Estimated by a model fitted to DFT

With ML-estimated r²SCAN+rVV10, we obtain for cubic NiMnSb(111)/cubic K2Pt(110) (remark: this method failed a lab check: work of separation) a work of separation of 1.54 J/m^2.
With ML-estimated r²SCAN+rVV10, we obtain for P63/mmc Ti3Al(0001) on Fm-3m Au(111) a work of separation of 4.08 J/m^2.
Calculations on tetragonal TaAs(101)/cubic PtSn2(111) with ML-estimated r²SCAN+rVV10 yield a work of separation of 1.44 J/m^2.
Calculations on Fm-3m Rh(100) on P42/nmc ZrO2(100) with ML-estimated r²SCAN+rVV10 (remark: this method failed a lab check: work of separation) yield a work of separation of 1.78 J/m^2.
With ML-estimated r²SCAN+rVV10, we obtain for Fm-3m Co(110) on Pm-3n V3Sb(100) a work of separation of 4.52 J/m^2.
With ML-estimated r²SCAN+rVV10, we obtain for trigonal HfTe2(0001)/rhombohedral CuRhO2(01-12) (remark: this method failed a lab check: work of separation) a work of separation of 0.7 J/m^2.
With ML-estimated r²SCAN+rVV10, we obtain for β-W(110)/cubic ZrIr3(111) a work of separation of 5.36 J/m^2.
Calculations on cubic ThN(111)/trigonal La2O2Se(0001) with ML-estimated r²SCAN+rVV10 (remark: this method failed a lab check: work of separation) yield a work of separation of 1.33 J/m^2.
Calculations on cubic Nb3Pt(110)/zinc-blende ZnTe(110) with ML-estimated r²SCAN+rVV10 (remark: this method failed a lab check: work of separation) yield a work of separation of 2.18 J/m^2.
With ML-estimated r²SCAN+rVV10, we obtain for Fm-3m YSe(100) on Cmc21 BaZnF4(110) (remark: this method failed a lab check: work of separation) a work of separation of 0.85 J/m^2.
With ML-estimated r²SCAN+rVV10, we obtain for tetragonal CoPt(100)/trigonal MgBr2(0001) (remark: this method failed a lab check: work of separation) a work of separation of 0.4 J/m^2.
Calculations on L12 VRh3(111)/orthorhombic ThSe2(001) with ML-estimated r²SCAN+rVV10 (remark: this method failed a lab check: work of separation) yield a work of separation of 2.05 J/m^2.